Task: estimate the ML-r²SCAN+rVV10 result for Bi3TeS2 [P-3m1].
Answer: vibrational Helmholtz free energy at 100 K 10.7 meV per atom

Q: What does ML-r²SCAN+U give for CaBi2TiO6 [R3]?
A: The vibrational Helmholtz free energy at 100 K is 52.2 meV per atom.

Q: What does ML-r²SCAN give for LuScO3 [P63cm]?
A: The vibrational Helmholtz free energy at 100 K is 62.2 meV per atom.

Q: What does ML-r²SCAN+rVV10 give for VSe [P4/nmm]?
A: The vibrational Helmholtz free energy at 100 K is 31.9 meV per atom.

Q: What does ML-r²SCAN+U give for Al2FeSbO7 [Cmcm]?
A: The vibrational Helmholtz free energy at 100 K is 79.9 meV per atom.

Q: What does ML-r²SCAN give for Al2GeO4 [P4/nmm]?
A: The vibrational Helmholtz free energy at 100 K is 80.4 meV per atom.

Task: estimate the ML-r²SCAN result for Al2FeS4 [Fd-3m].
Answer: vibrational Helmholtz free energy at 100 K 46.1 meV per atom

Task: estimate the ML-r²SCAN result for In2RuO5 [Pnnn].
Answer: vibrational Helmholtz free energy at 100 K 62.5 meV per atom

Q: What does ML-r²SCAN+rVV10 give for NaSbP2S6 [Cmm2]?
A: The vibrational Helmholtz free energy at 100 K is 40.0 meV per atom.

Q: What does ML-r²SCAN give for triclinic BiNbO4?
A: The vibrational Helmholtz free energy at 100 K is 58.1 meV per atom.

Q: What does ML-r²SCAN+U give for TlSb3Cl9 [Ccc2]?
A: The vibrational Helmholtz free energy at 100 K is 13.3 meV per atom.

Q: What does ML-r²SCAN give for SrHF [P4/nmm]?
A: The vibrational Helmholtz free energy at 100 K is 72.8 meV per atom.

Q: What does ML-r²SCAN+U give for RbWO(V2O7) [P21/c]?
A: The vibrational Helmholtz free energy at 100 K is 68.3 meV per atom.

Task: estimate the ML-r²SCAN result for V3B20 [Cmmm].
Answer: vibrational Helmholtz free energy at 100 K 116.3 meV per atom

Task: estimate the ML-r²SCAN result for FeAuSb6 [C2/m].
Answer: vibrational Helmholtz free energy at 100 K 16.6 meV per atom

Q: What does ML-r²SCAN give for Ca2FeH6 [Aem2]?
A: The vibrational Helmholtz free energy at 100 K is 148.4 meV per atom.

Task: estimate the ML-r²SCAN result for Ba3Nb2O7(O2) [P2221].
Answer: vibrational Helmholtz free energy at 100 K 53.1 meV per atom

Q: What does ML-r²SCAN give for Ba3CaGeO6 [R-3c]?
A: The vibrational Helmholtz free energy at 100 K is 48.0 meV per atom.

Q: What does ML-r²SCAN give for CaBi2HfS6 [R3]?
A: The vibrational Helmholtz free energy at 100 K is 25.6 meV per atom.

Task: estimate the ML-r²SCAN+rVV10 result for RbCaCl3 [Pnma].
Answer: vibrational Helmholtz free energy at 100 K 16.8 meV per atom

Q: What does ML-r²SCAN give for Ni2MnCu [Fm-3m]?
A: The vibrational Helmholtz free energy at 100 K is 34.5 meV per atom.

Task: estimate the ML-r²SCAN result for Ti3PC4 [Cmmm].
Answer: vibrational Helmholtz free energy at 100 K 83.1 meV per atom

Q: What does ML-r²SCAN+rVV10 give for Ho4CdGeSb11As [P1]?
A: The vibrational Helmholtz free energy at 100 K is 11.8 meV per atom.

Task: estimate the ML-r²SCAN+rVV10 result for ordered BaSe0.8Te0.2 [Immm].
Answer: vibrational Helmholtz free energy at 100 K 8.5 meV per atom

Q: What does ML-r²SCAN+U give for Sr2TeSn2O8 [C2/m]?
A: The vibrational Helmholtz free energy at 100 K is 57.2 meV per atom.

Q: What does ML-r²SCAN give for Li2MnHfS4 [I-42m]?
A: The vibrational Helmholtz free energy at 100 K is 39.0 meV per atom.

Q: What does ML-r²SCAN give for TiCrB4 [P6/mmm]?
A: The vibrational Helmholtz free energy at 100 K is 98.1 meV per atom.

Task: estimate the ML-r²SCAN+U result for Ba3Ta2Ti3V6N4O27 [P-3m1].
Answer: vibrational Helmholtz free energy at 100 K 72.0 meV per atom

Task: estimate the ML-r²SCAN result for C7H18N2 [Cmc21].
Answer: vibrational Helmholtz free energy at 100 K 207.0 meV per atom

Task: estimate the ML-r²SCAN result for ZrNi3Si8 [Pm-3m].
Answer: vibrational Helmholtz free energy at 100 K 50.8 meV per atom

Q: What does ML-r²SCAN+rVV10 give for MgGa2Br8 [R3]?
A: The vibrational Helmholtz free energy at 100 K is 15.6 meV per atom.

Task: estimate the ML-r²SCAN result for AgTbTeS [R3m].
Answer: vibrational Helmholtz free energy at 100 K 14.3 meV per atom